Estimates, from a fitted model

Columns: ML-estimated atomic volume Ω [Å³ per atom]; ML-estimated Debye θ [kelvin]; ML-estimated melting temperature T_m [K]; ML-estimated enthalpy of formation [eV/atom]; ML-estimated highest phonon frequency [THz]
Nd4PCd (space group F-43m) = 28.0 200 1341 -0.67 6.46
TbNiSeH3O7 = 10.72 380 1042 -1.67 66.9
Na3SrSi0.25PC0.75O7 = 12.81 420 1287 -2.56 44.4
InCo2O (indium cobalt oxide) = 12.52 310 1410 -0.60 12.5
KFeAsO4Cl = 16.98 310 1041 -1.69 26.2
AlZn2 = 15.51 350 765 -0.07 8.03
TmPdGe (thulium palladium germanide) = 18.60 270 1830 -1.02 6.85
La2In6As4Au = 25.3 210 1044 -0.59 6.07